README: all listed values are machine-learned estimates of what the stated method would give and should not be cited as calculations or measurements. Some random noise has been added.

The table lists the estimated HSE06 association energy (energy released on pairing, with all species neutral) for one Ag atom in an interstitial position and Te on the O sublattice on neighbouring sites in HfO2 (Pca21) as 0.29 eV.
Note that the estimated r2SCAN interfacial dopant segregation energy for W at an interstitial site placed at the Cd-on-SiGe(110) interface (remark: an idealized interface) is -1.02 eV.
The table lists the estimated r2SCAN+rVV10 relaxed separation energy per unit area for Hf-ended SrHfO3(010) (orthorhombic perovskite structure) coated with Pt(001), with a sheet density of 6.0e14 B atoms per cm² at the boundary (remark: this method failed a lab check: a work of adhesion's change between two substrates) as about 2.3 J/m2.
The value we adopt for the estimated r2SCAN segregation energy (negative when the best interface site is more stable than a site inside the semiconductor) of the vanadium interstitial where BeAu meets Si(001) (remark: an idealized interface) is -2.0 eV.
Estimated HSE06 puts the pairing energy (isolated neutral defects minus neutral pair, positive if bound) for the P_Hf substitutional defect immediately neighbouring a single W atom replacing Hf in HfO2 (P21/c) at 5.0 eV.
Within estimated HSE06, the pair stabilization energy (energy saved by combining two neutral defects into a neutral complex) for Cu on the Te sublattice and one Li atom in place of a host Te atom on neighbouring sites in monolayer MoTe2 comes to 0.8 eV.
This section concerns Fe occupying one Si site immediately neighbouring H at an interstitial site in Si (Fd-3m), whose binding energy (neutral pair relative to its separate neutral parts, positive if bound) in estimated HSE06 is 2.2 eV.
For the interstitial trapping energy (energy before capture minus energy after, neutral charge states throughout) of an interstitial Au atom bound to a vacant site bordered by two In in substitutional positions in Si (Fd-3m), estimated HSE06 yields about 4.44 eV.
Note on an interface between Sc5Sn3 and Si(001) containing a substitutional N atom (remark: an idealized interface): bulk-to-interface segregation energy with estimated r2SCAN is -2.9 eV.
